Surrogate-model predictions

Fm-3m Pb(110) on Fd-3m CoCr2O4(100) was studied in ML-r2SCAN+rVV10 (remark: this method failed a lab check: work of separation), where its work of separation equals 1.36 J/m².
Within ML-r2SCAN+rVV10, an YAg(100) (Pm-3m)/MgSiN2(010) (Pna21) stack (remark: this method failed a lab check: work of separation) is found to have a work of separation of 2.84 J/m².
Within ML-r2SCAN+rVV10, R-3 NiTiO3(0001) on R-3m Ca2AsI(0001) is found to have a work of separation of 0.4 J/m².
a HoRh(110) (Pm-3m)/AlF3(01-12) (R-3c) stack was studied in ML-r2SCAN+rVV10 (remark: this method failed a lab check: work of separation), where its work of separation equals 1.04 J/m².
Within ML-r2SCAN+rVV10, a PdSi(011) (Pnma)/NbB(111) (Cmcm) stack is found to have a work of separation of 3.4 J/m².
Within ML-r2SCAN+rVV10, a TaB2(0001) (P6/mmm)/Ag(111) (Fm-3m) stack is found to have a work of separation of 3.3 J/m².
Within ML-r2SCAN+rVV10, a ScNi2(110) (Fd-3m)/NiSi2(110) (Fm-3m) stack is found to have a work of separation of 3.71 J/m².
Within ML-r2SCAN+rVV10, P63/mmc Nd(0001) on I4/mmm MoSi2(001) is found to have a work of separation of 3.41 J/m².
a Ti6O(0001) (P-31c)/HfW2(111) (Fd-3m) stack was studied in ML-r2SCAN+rVV10, where its work of separation equals 6.18 J/m².
Within ML-r2SCAN+rVV10, Pm-3m TiRe(111) on Pm-3m Cu3Au(110) is found to have a work of separation of 4.32 J/m².
Within ML-r2SCAN+rVV10, a NbIr(100) (P4/mmm)/Ti5Si3(10-11) (P63/mcm) stack is found to have a work of separation of 5.27 J/m².
Within ML-r2SCAN+rVV10, a Cr3Si(100) (Pm-3n)/Nb3Pt(100) (Pm-3n) stack is found to have a work of separation of 4.61 J/m².
Within ML-r2SCAN+rVV10, Pnma Ir2Si(100) on Fm-3m Co2FeSi(100) is found to have a work of separation of 5.06 J/m².
Within ML-r2SCAN+rVV10, an InSe(0001) (P63/mmc)/Bi2O2Te(101) (I4/mmm) stack is found to have a work of separation of 0.3 J/m².
Al-terminated 211 MAX-structured Ti2AlC(0001) covered by Ni(001) was studied in ML-r2SCAN+rVV10 (remark: this method has passed no lab check, and failed one on pairs that react), where its work of separation equals 4.68 J/m².
Within ML-r2SCAN+rVV10, a Ru(10-11) (P63/mmc)/Fe(111) (Im-3m) stack is found to have a work of separation of 4.54 J/m².
Os(0001) on ZnTiO3(10−14) (ilmenite structure) was studied in ML-r2SCAN+rVV10 (remark: this method failed a lab check: a work of adhesion's change between two substrates), where its work of separation equals 1.78 J/m².
Within ML-r2SCAN+rVV10, valentinite-structured Sb2O3(100) covered by CuAu(101) (remark: this method failed a lab check: a work of adhesion's change between two substrates) is found to have a work of separation of 0.47 J/m².
Within ML-r2SCAN+rVV10, a Ta2C(01-11) (P-3m1)/LiCl(100) (Fm-3m) stack (remark: this method failed a lab check: work of separation) is found to have a work of separation of 0.42 J/m².
Within ML-r2SCAN+rVV10, Pnma AlO2H(100) on P42/ncm AuBr(001) is found to have a work of separation of 0.23 J/m².
Within ML-r2SCAN+rVV10, Pm-3m CuAu3(100) on C2/m As2Te3(100) (remark: this method failed a lab check: work of separation) is found to have a work of separation of 1.08 J/m².
Within ML-r2SCAN+rVV10, a Sb2S3(100) (Pnma)/V2MoO8(010) (Cmm2) stack is found to have a work of separation of 0.63 J/m².
Within ML-r2SCAN+rVV10, a ZrSi(111) (Cmcm)/VB(111) (Cmcm) stack is found to have a work of separation of 3.73 J/m².
ζ-Fe2N-structured Mo2C(101) covered by Rh(111) was studied in ML-r2SCAN+rVV10 (remark: this method has passed no lab check, and failed one on pairs that react), where its work of separation equals 4.53 J/m².
a KH(100) (Fm-3m)/SnO(001) (P4/nmm) stack was studied in ML-r2SCAN+rVV10, where its work of separation equals 0.19 J/m².
Within ML-r2SCAN+rVV10, rock salt-structured NaCl(110) covered by Ni(111) (remark: this method failed a lab check: a work of adhesion's change between two substrates) is found to have a work of separation of 0.68 J/m².
Within ML-r2SCAN+rVV10, a NiB(111) (Cmcm)/Ag2F(01-11) (P-3m1) stack is found to have a work of separation of 1.75 J/m².
a Zr(10-10) (P63/mmc)/Rb2PtC2(10-10) (P-3m1) stack was studied in ML-r2SCAN+rVV10 (remark: this method failed a lab check: work of separation), where its work of separation equals 0.91 J/m².
Within ML-r2SCAN+rVV10, a NiB(010) (Cmcm)/LaYO3(001) (Pnma) stack (remark: this method failed a lab check: work of separation) is found to have a work of separation of 1.37 J/m².
Within ML-r2SCAN+rVV10, ζ-Fe2N-structured W2C(111) covered by Ir(111) (remark: this method has passed no lab check, and failed one on pairs that react) is found to have a work of separation of 4.4 J/m².
Within ML-r2SCAN+rVV10, Pm-3m ScRh3(111) on R-3m Bi2Se3(0001) (remark: this method failed a lab check: work of separation) is found to have a work of separation of 1.6 J/m².
Within ML-r2SCAN+rVV10, a Ba2OTe(001) (P4/nmm)/Cs2SnCl6(100) (Fm-3m) stack is found to have a work of separation of 0.21 J/m².